Pd₇Ga₂Bi₂ (C2/m, No. 12); ML-r2SCAN; −ε1/ε2 at 633 nm: 0.37
Cs₂MoOCl₅ (I4mm, No. 107); ML-r²SCAN+U+rVV10 shifted to the HSE06 gap; ideal solar cell efficiency for a 0.5 μm thick absorber with direct absorption only: 1.4 %
SrAu₂ZnAl (I4̄m2, No. 119); ML-r2SCAN; energy of the lowest plasmon mode: 9.9 eV
Rb₂HfSeS₂ (P3̄1m, No. 162), for T = 300 K; ML-r²SCAN+rVV10; ω at 50% κph accumulation: 44.2 cm⁻¹
HfPoSe₄ (C2/m, No. 12); ML-r2SCAN; r2SCAN gap without SOC: 0.97 eV
K₃SbSe₄ (potassium tetraselenoantimonate) (P4̄3m, No. 215); ML-r2SCAN; transverse sound velocity: 1.29 km s⁻¹
BaSrZrO₄ (I4mm, No. 107), for T = 300 K; ML-r2SCAN; median MFP of heat-carrying phonons: 2.89 nm
Cr₅Rh₆As (P6/mmm, No. 191); ML-r2SCAN; density of states at the Fermi level: 0.78 per eV per atom
SiS₂ (silicon disulfide) (I4̄2d, No. 122), N-on-S substitution, growth conditions giving the lowest defect formation energy; ML-r²SCAN with HSE06 band edges (remark: further charges may be stable); defect formation energy at the valence band maximum (q = 0): 2.63 eV
amorphous Zr-Sc-O-N (cation ratio Zr:Sc = 54:46, N/(N+O) = 0.11); ML-r²SCAN+rVV10 (remark: a learned potential made the glass); mean cationic coordination number ⟨CN⟩: 6.13
Sr₂Mg₄CdCu₃Au₄ (P2/m, No. 10); ML-r2SCAN; unscreened plasma energy of the conduction electrons: 5.19 eV
AuIn₂S (Cmc2₁, No. 36); ML-r²SCAN+rVV10; wavelength of the reflectance dip: 547 nm